| formula | functional | remark | φ$_{Bn}$ [eV] |
|---|---|---|---|
| Re$_2$P/ZnO(000-1) | ML-r²SCAN with HSE06 band edges | this method failed a lab check | 0.27 |
| Nb$_3$Ga/Ge(001) | ML-r²SCAN with HSE06 band edges | this method failed a lab check | 0.49 |
| Ti$_3$Ga/AlN(0001) | ML-r²SCAN with HSE06 band edges | this method failed a lab check | 2.80 |
| RuZn3 on Si(110), with segregated Al | ML-r²SCAN with HSE06 band edges | this method failed a lab check | 0.53 |
| HfGa$_3$/Ge(111) | ML-r²SCAN with HSE06 band edges | this method failed a lab check | 0.56 |
| Rh/F-terminated diamond(001) | ML-r²SCAN with HSE06 band edges | this method failed a lab check | 1.81 |
| Y$_2$C/BAs(001) | ML-r²SCAN with HSE06 band edges | this method failed a lab check | 1.11 |
| TiAl$_2$/diamond(001) | ML-r²SCAN with HSE06 band edges | this method failed a lab check | 3.82 |
| VNi$_3$/N-terminated diamond(001) | ML-r²SCAN with HSE06 band edges | this method failed a lab check | 3.33 |
| MgIn/ZnO(0001) | ML-r²SCAN with HSE06 band edges | this method failed a lab check | -0.26 |
| PdSn$_4$/Ge(111) | ML-r²SCAN with HSE06 band edges | this method failed a lab check | 0.68 |
| GdSi$_2$/CdSe(0001) | ML-r²SCAN with HSE06 band edges | this method failed a lab check; 4f levels left out | -0.40 |
| YB$_{12}$/SiGe(110) | ML-r²SCAN with HSE06 band edges | this method failed a lab check | 0.64 |
| NbPd$_3$/GaAs(001) | ML-r²SCAN with HSE06 band edges | this method failed a lab check | 0.63 |
| ZrPt$_3$/GaN(000-1) | ML-r²SCAN with HSE06 band edges | this method failed a lab check | 1.31 |
| ZrIr$_2$/SiGe(110) | ML-r²SCAN with HSE06 band edges | this method failed a lab check | 0.61 |
| W$_2$B/diamond(111) | ML-r²SCAN with HSE06 band edges | this method failed a lab check | 4.27 |
| Zr2Pd on N-terminated diamond(001) | ML-r²SCAN with HSE06 band edges | this method failed a lab check | 3.53 |
| Pd/ZnO(000-1) | ML-r²SCAN with HSE06 band edges | this method failed a lab check | 0.64 |
| CoAl/SiGe(110) | ML-r²SCAN with HSE06 band edges | this method failed a lab check | 0.62 |
| ScNi2 on c-BN(110) | ML-r²SCAN with HSE06 band edges | this method failed a lab check | 2.89 |
| PdZn/InAlP$_2$(001) | ML-r²SCAN with HSE06 band edges | this method failed a lab check | 1.16 |
| ZrNi on InAlP2(001) | ML-r²SCAN with HSE06 band edges | this method failed a lab check | 0.94 |
| TiB on N-terminated diamond(001) | ML-r²SCAN with HSE06 band edges | this method failed a lab check | 3.53 |